Estimates from a network trained on simulations for real and hypothetical materials.

amorphous Si₁₅.₉Sr₁₁.₁Sc₉.₉Ta₂.₈O₅₁.₉N₈.₅ by ML-HSE (remark: a learned potential made the glass) → estimated band gap including tail states 4.50 eV
amorphous silicon-arsenic-selenium (11 at.% Si, 46 at.% As and 43 at.% Se) by ML-HSE (remark: a learned potential made the glass) → estimated energy gap excluding band tails 2.19 eV